ML-r2SCAN+rVV10 predicts that 6H SiC(10-10) on Fd-3m Ge(110) has a dipole potential step across the interface of 0.4 eV. ML-r²SCAN predicts that CaAg$_2$SnS$_4$ in Pm, no. 6 has a C$_{12}$ of 32 GPa.